Rough figures, taken from calculations and perturbed at random.

The predicted E(d = 3.53 Å) − E(nearest pair) for q = +2 (lowest found) for a complex of F substituting for O and Sn substituting for Ga in β-Ga₂O₃ (C2/m), using approximate r2SCAN, is -0.47 eV.
We consider a complex of Si substituting for Zn and an O monovacancy in ZnO (remark: Si_Zn–v_O(+4) may not be converged), for which the approximate r2SCAN E(d = 3.79 Å) − E(nearest pair) for q = +4 (lowest found) is about -0.1 eV.
Based on approximate r2SCAN, the E(d = 3.34 Å) − E(nearest pair) for q = 0 (lowest found) for a complex of Al substituting for Si and F substituting for O in sinoite (Si₂N₂O) is estimated at 0.90 eV.
For reference, the approximate r2SCAN E(d = 4.98 Å) − E(nearest pair) for q = +1 (lowest found) for a complex of Al substituting for Hf and an O monovacancy in monoclinic HfO₂ is 0.9 eV.
In approximate r2SCAN, the E(d = 4.71 Å) − E(nearest pair) for q = +2 (lowest found) associated with a complex of Si substituting for Al and Te substituting for As in AlAs is about -0.30 eV.
